To the reader: each result here is what a machine-learned model estimates the named functional would give, not a calculation or measurement. Some random noise has been added.

For a system consisting of a single Ni atom replacing Si with a single Cl atom replacing O as its nearest neighbour in ZrSiO4, the ML-HSE06 neutral-pair binding energy is 6.0 eV.
[ML-r2SCAN] The interface segregation energy (lowest-energy interface site minus semiconductor bulk site) for the Ca (fcc)/SiGe(110) heterointerface hosting an interstitial Ni atom (remark: an idealized interface) is about -0.7 eV.
Going by ML-HSE06, the binding energy (separated minus paired, all defects neutral) for a single Bi atom replacing Ge and Cd at a site normally held by Ge side by side in SiGe, ordered as zinc blende (the real alloy is random) should be about 1.1 eV.
If you need the relaxed adhesion energy (work per area to split the interface, minimized over which surface keeps the impurity) for the interface between Mo(110) and Si-ended FeSi-type CoSi(111) containing O at a coverage of 0.29 ML (remark: this method has passed no lab check, and failed one on pairs that react), ML-r2SCAN+rVV10 gives about 3.02 J/m2.
What does ML-r2SCAN+rVV10 give for the work of adhesion (energy per area to part the interface into relaxed surfaces, leaving the impurity where the energy is lower) of the Ru(0001)-on-Ga-ended Ti2GaC(0001) (211 MAX structure) interface carrying 8.8e14 C atoms per square centimetre (remark: this method has passed no lab check, and failed one on pairs that react)? 3.6 J/m2.
Within the ML-r2SCAN approximation, the film-substrate work of separation (including relaxation, with the impurity remaining on the surface where it is more stable) for Co2Si-type Ni2Si(210) covered first with an amount of F equivalent to 0.55 ML and then with CuZn(110) (remark: not checked against measurements) takes the value 0.5 J/m2.
The ML-HSE06 data give the binding energy (neutral pair relative to its separate neutral parts, positive if bound) for interstitial S immediately neighbouring an extra W atom between lattice sites in ZnS (F-43m) as 2.9 eV.
The solute segregation energy (energy with the dopant at its preferred interface site less that with it in the semiconductor) obtained with ML-r2SCAN for a single Na interstitial at the Ge(111) face beneath a layer of TaGe2 (remark: an idealized interface) is about -0.52 eV.
The predicted total vacancy-dopant binding energy for the As2GeV complex in Si (Fd-3m) (remark: all defects neutral), using ML-HSE06, is about 3.9 eV.
The trap binding energy (last interstitial only, all species neutral, positive if trapped) obtained with ML-HSE06 for one W atom in an interstitial position added to a vacancy whose nearest neighbours include one Ga in Ge (Fd-3m) is 3.1 eV.
ML-r2SCAN predicts the best-site segregation energy (interface minus semiconductor interior) for one N atom in an interstitial position at the Pd/Ge(001) interface (remark: an idealized interface) to be about -1.1 eV.
